| compound | symmetry | method | cohesive energy [eV/atom] |
|---|---|---|---|
| MnVNi4 | C2/m | ML-r²SCAN | 4.6 |
| BiYIn2O6 | P-1 | ML-r²SCAN | 5.0 |
| Cu₆SiGePd₆Pt₄ | #189 | ML-r²SCAN | 4.7 |
| Fe₃MnCa₄ | #123 | ML-r²SCAN | 2.9 |
| Al₂MgSr₂P₄ | #12 | ML-r2SCAN+rVV10 | 4.1 |
| Sc₂BaSb₂ | #139 | ML-r2SCAN+rVV10 | 4.3 |
| ScMg₂S₃ | #164 | ML-r²SCAN | 4.5 |
| NaSr₃B₂RhO₉ | #1 | ML-r²SCAN | 5.5 |